Surrogate-model predictions

Q: What does ML-r2SCAN+rVV10 give for P4/mmm FeNi(101) on P-3m1 Ho2O2Se(0001) (remark: this method failed a lab check: work of separation)?
A: The work of separation is 1.7 J/m².

Q: What does ML-r2SCAN+rVV10 give for the LaPd3 (111) [Pm-3m]/Ni (100) [Fm-3m] interface?
A: The work of separation is 3.2 J/m².

Q: What does ML-r2SCAN+rVV10 give for the NiSb (0001) [P6_3/mmc]/TaO2 (100) [P4_2/mnm] interface?
A: The work of separation is 1.6 J/m².

Q: What does ML-r2SCAN+rVV10 give for the YF3 (010) [Pnma]/ZnSnSb2 (110) [I-42d] interface?
A: The work of separation is 0.3 J/m².

Q: What does ML-r2SCAN+rVV10 give for the Cu6Sn5 (100) [C2/c]/Al2TiO5 (010) [Cmcm] interface (remark: this method failed a lab check: work of separation)?
A: The work of separation is 0.6 J/m².

Task: estimate the ML-r2SCAN+rVV10 result for Cmcm DyCl3(021) on I-42m Cu2HgSiTe4(110).
Answer: work of separation 0.2 J/m²

Q: What does ML-r2SCAN+rVV10 give for the Ba2Nb5O9 (001) [P4/mmm]/Sb2Se3 (100) [Pnma] interface (remark: this method failed a lab check: work of separation)?
A: The work of separation is 0.8 J/m².

Q: What does ML-r2SCAN+rVV10 give for the Ca3SnO (100) [Pm-3m]/RbBr (100) [Fm-3m] interface?
A: The work of separation is 0.4 J/m².